{"compound": "RbAgUS3", "space_group": "Cmcm", "method": "ML-r2SCAN+rVV10", "remark": "without LO-TO splitting", "highest zone-center phonon [cm-1]": 305}
{"compound": "orthorhombic Sr2HoAlS5 (strontium holmium aluminum sulfide)", "space_group": "Cmc21", "method": "ML-DFT (r2SCAN)", "remark": "without LO-TO splitting", "highest zone-center phonon [cm-1]": 503}